Estimated by a model fitted to DFT

Crystal & Symmetry & System & Method & Remark & Result \\
\hline
F3 Y1 & Pnma & Ta_i diffusion, orthorhombic, 2+ charge state & estimated DFT-r2SCAN & - & migration barrier 1.69 eV \\
ZrSiO4 & I41/amd & N on O's site next to N on O's site & ML-estimated DFT-HSE06 & - & binding energy (positive if they attract) (N_O(0) + N_O(+1) → N_O–N_O(+1)) 2.34 eV \\
GaP & F-43m & C migration by the interstitial mechanism, zinc-blende, charge -2 & surrogate DFT-r2SCAN & - & migration barrier 1.09 eV \\
In1 P1 & - & vacancy-O pair (V_In–O_P) & ML-estimated DFT-HSE06 & - & binding energy (positive if they attract) (O_P(+1) + v_In(-3) → O_P–v_In(-2)) 1.96 eV \\
monoclinic HfO2 & - & Be-Ba pair (Be_i–Ba_Hf) & surrogate DFT-HSE06 & shallow levels aren't counted & transition level above valence band (0/-2) 4.79 eV \\
2H-WS2 & P63/mmc & F-F pair (F_S–F_S) & surrogate DFT-HSE06 & shallow levels aren't counted & transition level above valence band (+1/0) 0.46 eV \\
Al1 N1 & - & Cl-C pair (Cl_N–C_Al) & surrogate DFT-HSE06 & - & binding energy (positive if they attract) (C_Al(-2) + Cl_N(0) → C_Al–Cl_N(-2)) 5.06 eV \\
ordered In0.5Ga0.5As & P-4m2 & Ti_i diffusion, ordered zinc-blende, 1+ charge state & ML-estimated DFT-r2SCAN & - & migration barrier 1.19 eV \\
S1 Zn1 & F-43m & Ta_i diffusion, zinc-blende, 3+ charge state & surrogate DFT-HSE06 & - & migration barrier 1.28 eV \\
beta-Ga2O3 & C2/m & In-B pair (In_Ga–B_Ga) & ML-predicted DFT-HSE06 & - & binding energy (positive if they attract) (B_Ga(0) + In_Ga(0) → B_Ga–In_Ga(0)) 0.16 eV \\
HfZrO4 & Pc & Be on Zr's site next to W on Hf's site, an ordered alloy & ML-estimated DFT-HSE06 & - & binding energy (positive if they attract) (Fermi level at the host's own trapped hole's level) 0.24 eV \\
HfSiO4 & I41/amd & As migration by the interstitial mechanism, zircon-type, charge +5 & ML-predicted DFT-HSE06 & - & migration barrier 1.64 eV \\